Estimates for ideal, clean interfaces

| Crystal | Method | Remark | Work of separation [J/m²] |
|---|---|---|---|
| Pm-3m VRh3(100) on Pm-3m Rb3AuO(100) | estimated r2SCAN+rVV10 | this method failed a lab check: work of separation | 1.2 |
| Ca(111) deposited on La-terminated La2SiO5(010) (X1 oxyorthosilicate type) | estimated r2SCAN+rVV10 | this method failed a lab check: a work of adhesion's change between two substrates | 0.9 |
| hexagonal CuAlO2(10-10)/tetragonal BaTiO3(100) interface | estimated r2SCAN+rVV10 | - | 1 |
| rhombohedral PdCoO2(01-15)/tetragonal AgYTe2(001) interface | estimated r2SCAN+rVV10 | this method failed a lab check: work of separation | 1.9 |
| cubic ZrC(100)/orthorhombic SrGa2Te4(110) interface | estimated r2SCAN+rVV10 | this method failed a lab check: work of separation | 0.7 |
| C2/c Pd5B2(100) on Pmmn Cu3Al(100) | estimated r2SCAN+rVV10 | - | 3.2 |
| cubic SrHg(100)/L21 Co2MnAl(100) interface | estimated r2SCAN+rVV10 | - | 2.6 |
| Pm-3m TmTl(100) on Pm-3m LaMg(100) | estimated r2SCAN+rVV10 | - | 2.1 |
| trigonal CaO2H2(0001)/cubic ZrO2(111) interface | estimated r2SCAN+rVV10 | - | 0.5 |
| face-centered cubic Ag(100)/cubic PdCu3(111) interface | estimated r2SCAN+rVV10 | - | 2.6 |
| trigonal Ta2C(01-11)/TaN(11-20) (P-62m) interface | estimated r2SCAN+rVV10 | - | 3.8 |
| η′-Cu6Sn5(001)/rhombohedral KPrO2(10-14) interface | estimated r2SCAN+rVV10 | this method failed a lab check: work of separation | 0.8 |
| α-Ga(100)/hexagonal NbB2(10-11) interface | estimated r2SCAN+rVV10 | - | 1.9 |
| cubic CoSi2(110)/tetragonal Hf5Te4(100) interface | estimated r2SCAN+rVV10 | - | 1.6 |
| fcc Au(110)/tetragonal WB(112) interface | estimated r2SCAN+rVV10 | - | 2.7 |
| tetragonal VNi3(001)/cubic Mo3Ga(100) interface | estimated r2SCAN+rVV10 | - | 5.3 |
| cubic YH2(110)/cubic LaZn(100) interface | estimated r2SCAN+rVV10 | - | 1.6 |
| trigonal HfSe2(0001)/hexagonal Al5C3N(0001) interface | estimated r2SCAN+rVV10 | - | 0.4 |
| Al(111) deposited on NiSi2(111) (fluorite type) | estimated r2SCAN+rVV10 | this method has passed no lab check, and failed one on pairs that react | 1.9 |
| Fm-3m Pd(100) on C2 Ni5Ge3(110) | estimated r2SCAN+rVV10 | - | 3.8 |
| cubic VH2(111)/hexagonal NaO(0001) interface | estimated r2SCAN+rVV10 | this method failed a lab check: work of separation | 1 |
| F-43m InSb(100) on P42/mnm ZnF2(100) | estimated r2SCAN+rVV10 | - | 0.5 |
| I-4 ZnIn2Te4(001) on I-42d MgSiAs2(101) | estimated r2SCAN+rVV10 | - | 1 |
| hexagonal NiAs(10-10)/rhombohedral Ga2O3(01-12) interface | estimated r2SCAN+rVV10 | this method failed a lab check: work of separation | 0.7 |